Approximate values: calculated results with some random noise added.

At the approximate HSE06 with spin–orbit coupling level, the band offset VBM(In0.875Ga0.125As) − VBM(InP) for the junction between InGaAs (In content 87.5%) and InP on a (110) InP substrate is about 0.70 eV.
System: CdTe(111)B [F-43m] on a BaSiO3(001) [P212121] substrate; functional: approximate r2SCAN+rVV10 with HSE06 band edges; band offset CBM(CdTe) − CBM(BaSiO3): -2.84 eV.
As for a nearest-neighbor H_i–C_Al pair in corundum (aluminum(III) oxide) (remark: C_Al–H_i(-4) can rearrange into a lower defect; some electrons of C_Al–H_i(-4) may be the host's own; C_Al–H_i(-4) may not be converged; the host may rearrange around C_Al(-3)), the binding energy of the complex (positive means attraction) for (C_Al–H_i) (q = -4) from C_Al (q = -3) + H_i (q = -1) with approximate r²SCAN comes out at 1.64 eV.
In approximate r2SCAN (VASP, relaxed, k points: 4), the change in electron barrier height (ΔΦB,n) associated with the Se dopant occupying void site 2, surrounded by 2 Ti and 6 Si atoms, in the film of amorphous-Ti0.50Si0.50-on-Si contact sample 1 is about 0.06 eV.
For Sn_Ge or Sn_Si at the Ge/Si(110) interface (1.59×10¹⁴ cm⁻²), approximate HSE06 gives the interface segregation energy E_seg with respect to bulk Ge as about -0.08 eV.
The approximate r2SCAN+rVV10 with HSE06 band edges functional places the φBp for I41/amd Sn(110) on Pnma Bi2S3(100) (remark: this method failed a lab check: a barrier's change between two metals on one substrate) at 2.21 eV.
Our approximate HSE06 estimate of the metastable E_CBM - E(+/0) for a nearest-neighbor Mg_Hf–F_O pair in monoclinic hafnium(IV) oxide (remark: the host may rearrange around F_O–Mg_Hf(+1)) is about 4.79 eV.
Checked the approximate r²SCAN E(+/0) - E_VBM for a nearest-neighbor C_i–C_i pair in cubic diamond (carbon) and got about -0.5 eV.
Entry for the Tl impurity in Ru at T = 450 K: approximate r²SCAN strongest segregation energy = about -1.20 eV.
According to approximate r²SCAN, the metastable E(4+/3+) - E_VBM for a nearest-neighbor Zr_Ga–S_O pair in monoclinic gallium sesquioxide equals 0.25 eV.
In approximate HSE06, the highest transition state energy for dopant hopping associated with diffusion of the Zr_Ga-Vac_Ga complex in β-gallium sesquioxide (doubly negative) (remark: r2SCAN's barrier changed by -0.36 eV from the smaller supercell to the larger, so it may not be converged in the cell's size) is about 2.29 eV.
For a nearest-neighbor Ge_Zr–Cl_O pair in monoclinic zirconium(IV) oxide (remark: Cl_O–Ge_Zr(+5) may not be converged; the host may rearrange around Cl_O–Ge_Zr(+5)), the E(5+/+) - E_VBM expected from approximate HSE06 is about 0.05 eV.
Here the segregation energy relative to the bulk for B for Si in plane 4 (site 1, with 4 Si as neighbours) at a contact of amorphous Ni0.50Si0.50 on Si, sample 4 is given by approximate HSE06 with spin–orbit coupling as about -0.24 eV.
Using approximate r²SCAN, we find that the interface segregation energy E_seg with respect to bulk Si for an interfacial Sb_Ge or Sb_Si defect in the Si0.5Ge0.5/Si(111) heterostructure (0.65×10¹⁴ cm⁻²) (remark: the alloy is an ordered stand-in) is about 0.04 eV.
The value we adopt for the approximate r²SCAN Arrhenius activation energy for diffusion of Ta migration by the vacancy mechanism in Rh (Fm-3m, fcc, on Rh's site, paired with a vacancy of Rh) is about 3.7 eV.
Going by approximate HSE06, the binding energy of the complex (positive means attraction) for (Al_Zr–Ti_Hf) (q = -1) from Al_Zr (q = -1) + Ti_Hf (q = 0) for a nearest-neighbor Ti_Hf–Al_Zr pair in hafnium zirconate (HfZrO4) (Pc, alloy with ordered site occupancy) should be about 0.6 eV.
